β-In$_{0.25}$Ga$_{1.75}$O$_3$–β-Al$_{1.25}$In$_{0.25}$Ga$_{0.5}$O$_3$ heterointerface, (−201) orientation, at the in-plane lattice constant of β-Al$_{1.25}$In$_{0.25}$Ga$_{0.5}$O$_3$ by an ML model of a dielectric-dependent hybrid + spin-orbit coupling (remark: this method failed a lab check) → electron barrier from β-In$_{0.25}$Ga$_{1.75}$O$_3$ into β-Al$_{1.25}$In$_{0.25}$Ga$_{0.5}$O$_3$ 0.82 eV
Ba0.5Pb0.5Hf0.5Ti0.5O3/PbTiO3 on KNbO3(001) by an ML model of a dielectric-dependent hybrid + spin-orbit coupling (remark: this method failed a lab check) → electron barrier from Ba$_{0.5}$Pb$_{0.5}$Hf$_{0.5}$Ti$_{0.5}$O$_3$ into PbTiO$_3$ -0.79 eV
BaTiO$_3$–Sr$_{0.5}$Ca$_{0.5}$SnO$_3$ heterointerface, (001) orientation, at the in-plane lattice constant of AgNbO$_3$ by an ML model of a dielectric-dependent hybrid + spin-orbit coupling (remark: this method failed a lab check) → electron barrier from BaTiO$_3$ into Sr$_{0.5}$Ca$_{0.5}$SnO$_3$ 0.64 eV
Ba$_{0.5}$Pb$_{0.5}$Hf$_{0.5}$Ti$_{0.5}$O$_3$–KTa$_{0.5}$Nb$_{0.5}$O$_3$ heterointerface, (001) orientation, at the in-plane lattice constant of SrZr$_{0.5}$Hf$_{0.5}$O$_3$ by an ML model of a dielectric-dependent hybrid + spin-orbit coupling (remark: this method failed a lab check) → electron barrier from Ba$_{0.5}$Pb$_{0.5}$Hf$_{0.5}$Ti$_{0.5}$O$_3$ into KTa$_{0.5}$Nb$_{0.5}$O$_3$ -0.88 eV
PbHf$_{0.75}$Ti$_{0.25}$O$_3$–Sr$_{0.5}$Pb$_{0.5}$Zr$_{0.5}$Hf$_{0.5}$O$_3$ heterointerface, (001) orientation, at the in-plane lattice constant of KSbO$_3$ by an ML model of a dielectric-dependent hybrid + spin-orbit coupling (remark: this method failed a lab check) → electron barrier from PbHf$_{0.75}$Ti$_{0.25}$O$_3$ into Sr$_{0.5}$Pb$_{0.5}$Zr$_{0.5}$Hf$_{0.5}$O$_3$ 0.84 eV
β-In0.5Ga1.5O3/β-Al0.25In0.25Ga1.5O3 on β-Ga2O3(001) by an ML model of a dielectric-dependent hybrid + spin-orbit coupling (remark: this method failed a lab check) → electron barrier from β-In$_{0.5}$Ga$_{1.5}$O$_3$ into β-Al$_{0.25}$In$_{0.25}$Ga$_{1.5}$O$_3$ 0.35 eV
BiScO3/KTa0.5Nb0.5O3 on Sr0.5Pb0.5TiO3(001) by an ML model of a dielectric-dependent hybrid + spin-orbit coupling (remark: this method failed a lab check) → electron barrier from BiScO$_3$ into KTa$_{0.5}$Nb$_{0.5}$O$_3$ -1.11 eV
PbSn$_{0.5}$Ti$_{0.5}$O$_3$–Ba$_{0.5}$Pb$_{0.5}$TiO$_3$ heterointerface, (001) orientation, at the in-plane lattice constant of YAl$_{0.5}$Lu$_{0.5}$O$_3$ by an ML model of a dielectric-dependent hybrid + spin-orbit coupling (remark: this method failed a lab check) → electron barrier from PbSn$_{0.5}$Ti$_{0.5}$O$_3$ into Ba$_{0.5}$Pb$_{0.5}$TiO$_3$ -0.49 eV
La0.5Bi0.5Al0.75Sc0.25O3/BaTi0.5Ge0.5O3 on KTaO3(001) by an ML model of a dielectric-dependent hybrid + spin-orbit coupling (remark: this method failed a lab check) → electron barrier from La$_{0.5}$Bi$_{0.5}$Al$_{0.75}$Sc$_{0.25}$O$_3$ into BaTi$_{0.5}$Ge$_{0.5}$O$_3$ -0.23 eV
β-In0.25Ga1.75O3/β-Sc0.75In0.25GaO3 on β-Al0.5Ga1.5O3(001) by an ML model of a dielectric-dependent hybrid + spin-orbit coupling (remark: this method failed a lab check) → electron barrier from β-In$_{0.25}$Ga$_{1.75}$O$_3$ into β-Sc$_{0.75}$In$_{0.25}$GaO$_3$ 0.75 eV
BaTiO3/PbSnO3 on BaSnO3(001) by an ML model of a dielectric-dependent hybrid + spin-orbit coupling (remark: this method failed a lab check) → electron barrier from BaTiO$_3$ into PbSnO$_3$ 0.21 eV
K$_{0.5}$Na$_{0.5}$SbO$_3$–BaTiO$_3$ heterointerface, (001) orientation, at the in-plane lattice constant of SrTiO$_3$ by an ML model of a dielectric-dependent hybrid + spin-orbit coupling (remark: this method failed a lab check) → electron barrier from K$_{0.5}$Na$_{0.5}$SbO$_3$ into BaTiO$_3$ 1.81 eV